Surrogate-model predictions

formula	functional	remark	ideal work of separation (W_sep) [J/m²]
ScNbO4 (110) covered by Fe2B (001)	estimated r2SCAN+rVV10	this method failed a lab check: work of separation	1.45
Cmcm ZrGe2(010) on P41212 MgAs4(100)	estimated r2SCAN+rVV10	this method failed a lab check: work of separation	1.57
NbFeSb (110) covered by CuS2 (100)	estimated r2SCAN+rVV10	this method failed a lab check: work of separation	2.16
Mg2Ge (111) covered by WO3 (001)	estimated r2SCAN+rVV10	-	1.15
P42/mnm MnO2(110) on Pm-3m KMgH3(110)	estimated r2SCAN+rVV10	-	1.53
Ti2C (110) covered by Ba2Nb5O9 (001)	estimated r2SCAN+rVV10	-	2.37
LaCd (111) covered by MoC (10-10)	estimated r2SCAN+rVV10	-	2.99
ThO2 (111) covered by hexagonal NbN (10-11)	estimated r2SCAN+rVV10	this method failed a lab check: work of separation	1.8